Estimates, from a fitted model

# ML-estimated highest phonon frequency [cm⁻¹]; ML-estimated isotropic shear modulus [GPa]; ML-estimated enthalpy of formation [eV/atom]; ML-estimated Debye temperature [K]; ML-estimated bulk modulus [GPa]
Ca2CoMoO6 (space group No. 14) is 790, 66, -2.52, 500, 150
Br4EuZn (space group No. 88) is 200, 9.6, -1.77, 150, 23
YZnO3 is 650, 59, -2.81, 470, 160
BaCaPr2O5 is 600, 56, -3.43, 370, 110
K2TePdCl8 is 340, 6.7, -1.23, 160, 16
BeCu2GeSe4 is 500, 34.3, -0.46, 300, 74
Mg2Ge0.1Sn0.9S4 is 410, 26.9, -1.18, 330, 51
ZrSiS4 is 580, 24.5, -1.31, 320, 45